Estimates from a network trained on simulations for known or invented materials (not first-principles results).

triclinic CoMnAs2O7 (P1)
functional: ML-r²SCAN+U
electron effective mass m*: 0.42 m₀

monoclinic HfNa2O3 (C2/m)
functional: ML-r2SCAN meta-GGA
electron effective mass m*: 0.63 m₀

SrCTeO6 (P312)
functional: ML-r2SCAN meta-GGA
electron effective mass m*: 0.77 m₀

monoclinic NbRbOBr4 (C2)
functional: ML-r²SCAN+rVV10
electron effective mass m*: 2.29 m₀

orthorhombic Ga5Ba2P5Se2 (Imm2)
functional: ML-r²SCAN, without spin-orbit coupling, over all directions
electron effective mass m*: 0.31 m₀

trigonal Sn3Ba6Cs6Te14 (P3m1)
functional: ML-r²SCAN+rVV10
electron effective mass m*: 0.62 m₀

cubic Hg2Zn3Na3P7 (F-43m)
functional: ML-r2SCAN meta-GGA
electron effective mass m*: 0.246 m₀

tetragonal Mn3Ge3Sb2TeS2O12 (P4/nmm)
functional: ML-r²SCAN+rVV10
electron effective mass m*: 0.86 m₀

monoclinic Zn2Tl12K9Br10F15 (C2/m)
functional: ML-r²SCAN+rVV10
electron effective mass m*: 0.75 m₀

trigonal Zr3PbO8 (P3_221)
functional: ML-r²SCAN, without spin-orbit coupling, over all directions
electron effective mass m*: 1.19 m₀

Pb3TiO8 (P2/c)
functional: ML-r2SCAN meta-GGA
electron effective mass m*: 0.28 m₀

orthorhombic CuSmSrS3 (Pnma)
functional: ML-r²SCAN+rVV10, without spin-orbit coupling, over all directions
electron effective mass m*: 0.67 m₀